Estimates, from a fitted model

# ML-estimated characteristic Debye temperature [kelvins]; ML-estimated volume per atom [Å³/atom]; ML-estimated melting point [K]
Nb21 Se8 = 368 17.38 1966
YGe2Os2 = 275 17.54 2074
Yb1 Zn13 = 335 15.87 980
Ag1 Bi1 Zn1 = 147 22.4 694
Al5 La1 = 416 20.8 1431
Ta1 Zr1 = 164 20.5 2161
BaZr0.98Zn0.02O3 = 528 14.67 2796
H6 Mg2 Ru1 = 588 8.16 1154
Ce1 H4 Si4 = 422 14.61 993
Ba0.3Sr0.7Pb3 = 132 31.7 974
LaNiB3 = 555 11.99 1952
As2 Pd1 Sn1 = 238 20.2 854
Ge2Rh = 340 15.90 1253
ZnGaCuSe3 = 264 22.1 1332
hexagonal Laves phase YbRu2 = 224 17.31 1787
Ca0.51Sr0.49Pd3P (I41md, No. 109) = 227 17.29 1424
Fe9 Ge7 Sm2 = 382 14.82 1446
Ca3 Cu3 O16 V4 = 430 12.76 1470
Sr0.391Ba0.459Pt4As12 (Im-3, No. 204) = 248 20.4 1272
Pb0.9Cd0.1Te = 167 33.0 1115
Ni1 Si1 Ta1 = 412 13.33 2095
Ga1 P2 Rb2 = 195 30.7 1034
Ag1 Mn4 Tb1 = 297 16.86 1423
Al16 Rh7 Ti6 = 451 14.93 1771
Rb0.75Cs0.25CdSb = 155 35.0 998
Ga1 S1 V1 = 391 15.24 1421
Zr0.99Mg0.01 = 284 23.3 1937
In2Pd = 224 20.9 1073
La3Sb4Pt3 = 221 24.5 1808
Ge8 Mo4 Re2 = 421 15.26 1727
Eu2 O7 Pd2 = 400 12.10 1722
In1 Pd6 Si6 Yb3 = 268 16.89 1558